Estimates, from a fitted model

For each compound: ML-estimated lattice component of the thermal conductivity [W/(m K)]; ML-estimated highest optical mode frequency [wavenumbers]; ML-estimated room-temperature thermal conductivity [W/(cm K)]
LuNiCo = 6.4, 262, 0.142
Ag2Se9Pt14 = 2.34, 244, 0.076
Ca9In15Sb11P10 = 2.12, 292, 0.0203
CoGe3 = 3.29, 292, 0.159
ErAgP = 2.66, 270, 0.0175
Co0.9V0.1Sn3 = 1.69, 231, 0.120
ZrRu2S6 = 14.1, 417, 0.134
Na5Zn3SnSi3As9 = 1.23, 426, 0.0132